formula; space group; system; theory; remark; result
(210)-oriented Y2OsC2 surface; Pnma; -; ML-r2SCAN meta-GGA; -; surface energy γ 1.45 J/m^2
V; Im-3m; dilute Nb solute; ML-r2SCAN meta-GGA; -; E_sol relative to the pure solute element 0.22 eV
hexagonal Sc2O2S(0001)/hexagonal ZnO(10-10) stack; -; -; ML-r2SCAN+rVV10; this method failed a lab check; ideal work of separation 1.16 J/m^2
amorphous As28Ge27Se34Pb11; -; -; ML-r2SCAN+rVV10; a learned potential made the glass; mass per unit volume 5.18 g/cm3
Zn4SeS3; Pmn21; Ni on Zn's site; an ML model of the study of a defect (r2SCAN+rVV10, against HSE06's band edges); further charges may be stable; defect formation energy for a midgap Fermi level, minimized over the allowed atomic chemical potentials 0.46 eV
P-3m1 CaZn2As2(10-11) on P21/c La2SiO5(10-1); -; -; ML-r2SCAN+rVV10 with HSE06 band edges; -; barrier height for holes going from the film to the substrate 3.78 eV
TiGa2Al4; R-3m; -; ML-r2SCAN meta-GGA; -; formation energy per atom -0.14 eV per atom
Li2HgSiTe2Se2; P2/c; (10-1) surface; ML-r2SCAN+rVV10; -; surface energy γ 0.30 J/m^2
Rb6Ta3NiH2S12; P21/c; -; ML-HSE06 hybrid DFT; -; predicted E_gap 2.14 eV
(11-20)-oriented Fe3OF7 surface; P63; from the bulk band edges; ML-HSE06 hybrid DFT; -; valence band maximum below the vacuum level 10.33 eV
SrGeF6; R-3; -; ML-r2SCAN+rVV10; without LO-TO splitting; highest-frequency Γ mode without LO–TO splitting 642 cm⁻¹
rhombohedral LaCuO2(01-12) deposited on monoclinic Te2O5(10-1); -; -; ML-r2SCAN+rVV10 with HSE06 band edges; -; barrier height for holes going from the film to the substrate 1.58 eV
RbNpBr2Cl3; C2221; -; ML-r2SCAN+rVV10; -; hole effective mass mp* 15.8 m_e
amorphous Zr55Ta45 oxide; -; -; ML-r2SCAN meta-GGA; a learned potential made the glass; static dielectric constant ε0 21.6
InGaAs (81.25% In)/AlGaSb (50% Al) interface (substrate: GaAs(001)); -; -; ML-HSE06+SOC; this method failed a lab check; barrier height for holes going from the first layer to the second layer -0.65 eV
MoNiAl; P4/nmm; -; ML-r2SCAN meta-GGA; -; formation energy per atom -0.34 eV per atom
(01-15)-oriented Ca3(AsO4)2 surface; R-3m; from the bulk band edges; ML-HSE06 hybrid DFT; -; valence band maximum below the vacuum level 8.27 eV
H-terminated diamond(110) covered by Y5Sn3; -; -; ML-r2SCAN with HSE06 band edges; this method failed a lab check; electron injection barrier 4.29 eV
InGaP2; R3m; Ce_In, growth conditions most conducive to defect formation; ML-r2SCAN with HSE06 band edges; further charges may be stable; defect formation energy E^f for a mid-gap Fermi level 2.47 eV
(103)-oriented Cu4MoSe surface; Imma; -; ML-RPBE; -; RPBE-calculated oxygen adsorption energy ΔE_O* 0.10 eV
BaLu2O4; Cmcm; -; ML-HSE06 hybrid DFT; -; electronic dielectric constant 3.85
BP(001) covered by LaSi; -; -; ML-r2SCAN meta-GGA; -; γ_int 0.19 J/m^2
CdSrGe3; Fmmm; -; ML-r2SCAN meta-GGA; -; G-modulus 20.5 GPa
PtO2N2; R-3m; H_i; ML-DD-RSH-CAM; further charges may be stable; acceptor level (0/-1) above Ev 3.56 eV
Nd3Cu4Sn2Si2; Immm; -; ML-DFT (PBEsol); -; resistivity ρ at 300 K 23.5 μΩ-cm
diamond(110) covered by VRh; -; -; ML-r2SCAN with HSE06 band edges; this method failed a lab check; electron injection barrier 4.22 eV
film of tetragonal NbP(001) on tetragonal HfSiO4(110), coincidence cell 2; -; -; ML-r2SCAN+rVV10 with HSE06 band edges; this method failed a lab check; electron injection barrier 2.28 eV
Cs2LiCoSb3C6N3; P21/c; -; ML-r2SCAN meta-GGA; -; formation energy per atom -0.24 eV per atom
hexagonal NbB2(0001)/orthorhombic SrGd2O4(100) stack; -; -; ML-r2SCAN+rVV10; this method failed a lab check; ideal work of separation 1.15 J/m^2
Cu alloyed with Sr (T = 750 K); -; -; ML-r2SCAN meta-GGA; -; grain boundary segregation free energy -1.94 eV
Nb3Cu11AsO17; Cmm2; -; ML-r2SCAN meta-GGA; -; static dielectric constant κ 16.1
CrPd5; P-62m; -; ML-r2SCAN meta-GGA; -; G-modulus 46.5 GPa